Surrogate-model predictions

Formula, Method, Remark, Ideal work of separation [J/m^2]
BiTi8O7(010)/TiS2(0001) stack, ML-estimated r2SCAN+rVV10, this method failed a lab check: work of separation, 1.2
ZrN(100)/Ni(111) stack, ML-estimated r2SCAN+rVV10, -, 3